- Na4SiGeF12 (Fm-3m): ML-G0W0 with spin-orbit coupling estimated electronic band gap 11.23 eV
- ScGa7Ge2S8 (P63mc): ML-DD-RSH-CAM with spin-orbit coupling estimated electronic band gap 2.32 eV
- SrGa2N2 (R-3m): ML-HSE06 estimated electronic band gap 1.55 eV
- NiMnF8 (P2/c): ML-HSE06 estimated electronic band gap 2.93 eV
- Lu2ZnTe4 (Pnma): ML-DD-r2SCANH with spin-orbit coupling estimated electronic band gap 1.75 eV
- MgH27C29N7O13 (Cmmm): ML-HSE06 estimated electronic band gap 3.34 eV
- SrAgSCl (P4/nmm): ML-HSE06 estimated electronic band gap 2.47 eV
- K2MgWO2(PO4)2 (P41212): ML-G0W0 with spin-orbit coupling estimated electronic band gap 6.34 eV